Surrogate-model predictions

ML-predicted r2SCAN+rVV10 predicts that tetragonal BST50(110) [perovskite (100)] covered by hexagonal Ti2AlN(0001) (remark: this method failed a lab check: work of separation) has an ideal work of separation (W_sep) of 3.19 J/m².

ML-predicted r2SCAN+rVV10 gives cubic potassium bromide (100) covered by hexagonal Nb3S4(10-10) (remark: this method failed a lab check: work of separation) an ideal work of separation (W_sep) of 0.8 J/m².

ML-predicted r2SCAN+rVV10 gives I41/amd Mo2N(001) on F-43m BN(110) (remark: this method failed a lab check: work of separation) an ideal work of separation (W_sep) of 1.98 J/m².

ML-predicted r2SCAN+rVV10 predicts that tetragonal silver gallium telluride (110) covered by hexagonal palladium silicide (11-21) (remark: this method failed a lab check: work of separation) has an ideal work of separation (W_sep) of 1.11 J/m².

ML-predicted r2SCAN+rVV10 gives hexagonal V2GaC(0001) covered by cubic Ni3Ge(111) an ideal work of separation (W_sep) of 5.21 J/m².

ML-predicted r2SCAN+rVV10 predicts that tetragonal tetrapalladium sulfide (100) covered by tetragonal molybdenum dioxide (101) has an ideal work of separation (W_sep) of 2.35 J/m².

ML-predicted r2SCAN+rVV10 predicts that tetragonal pentamolybdenum trisilicide (100) covered by cubic ThGe(100) has an ideal work of separation (W_sep) of 3.1 J/m².

ML-predicted r2SCAN+rVV10 predicts that Zr(0001) on Mo2C(110) (ζ-Fe2N structure) (remark: this method has passed no lab check, and failed one on pairs that react) has a separation work of 4.81 J/m².

ML-predicted r2SCAN+rVV10 gives tetragonal V3S(110) covered by hexagonal vanadium phosphide (10-10) an ideal work of separation (W_sep) of 2.95 J/m².

ML-predicted r2SCAN+rVV10 gives F-43m AgI(111)A on R-3m TlBiTe2(01-12) an ideal work of separation (W_sep) of 0.71 J/m².

ML-predicted r2SCAN+rVV10 predicts that cubic gallium antimonide (110) covered by orthorhombic sodium magnesium fluoride (001) has an ideal work of separation (W_sep) of 0.28 J/m².

ML-predicted r2SCAN+rVV10 predicts that tetragonal bismuth oxyfluoride (001) covered by monoclinic cobalt monogermanide (001) (remark: this method failed a lab check: work of separation) has an ideal work of separation (W_sep) of 1 J/m².

ML-predicted r2SCAN+rVV10 predicts that rhombohedral RbSmO2(0001) covered by hexagonal NbAu2(10-10) (remark: this method failed a lab check: work of separation) has an ideal work of separation (W_sep) of 0.71 J/m².

ML-predicted r2SCAN+rVV10 predicts that Zr(0001) on Si-ended W5Si3(110) (W5Si3 structure) (remark: this method has passed no lab check, and failed one on pairs that react) has a separation work of 3.7 J/m².

ML-predicted r2SCAN+rVV10 gives trigonal ditantalum nitride (10-10) covered by hexagonal Ti2AlC(0001) an ideal work of separation (W_sep) of 4.23 J/m².

ML-predicted r2SCAN+rVV10 predicts that monoclinic ditellurium pentoxide (001) covered by trigonal magnesium iodide (0001) has an ideal work of separation (W_sep) of 0.18 J/m².

ML-predicted r2SCAN+rVV10 gives trigonal Ho2O2Se(0001) covered by cubic niobium-tin(111) (remark: this method failed a lab check: work of separation) an ideal work of separation (W_sep) of 2.06 J/m².

ML-predicted r2SCAN+rVV10 predicts that cubic barium stannate (100) covered by rhombohedral Ti8C5(01-12) (remark: this method failed a lab check: work of separation) has an ideal work of separation (W_sep) of 3.41 J/m².

ML-predicted r2SCAN+rVV10 gives rhombohedral trinickel diselenide (01-12) covered by hexagonal PtSn(10-11) an ideal work of separation (W_sep) of 1.28 J/m².

ML-predicted r2SCAN+rVV10 gives P42/mnm TaO2(100) on R-3m Sb(0001) an ideal work of separation (W_sep) of 0.25 J/m².

ML-predicted r2SCAN+rVV10 predicts that cubic terbium arsenide (100) covered by tetragonal Pt3Ge(101) has an ideal work of separation (W_sep) of 2.18 J/m².

ML-predicted r2SCAN+rVV10 predicts that trigonal SrZn2As2(10-11) covered by tetragonal cobalt distannide (100) (remark: this method failed a lab check: work of separation) has an ideal work of separation (W_sep) of 0.75 J/m².

ML-predicted r2SCAN+rVV10 gives Pm-3m CoAl(111) on R3m Sb2TeSe2(0001) (remark: this method failed a lab check: work of separation) an ideal work of separation (W_sep) of 2.13 J/m².

ML-predicted r2SCAN+rVV10 gives orthorhombic scandium monosilicide (111) covered by tetragonal dimolybdenum nitride (001) an ideal work of separation (W_sep) of 3.07 J/m².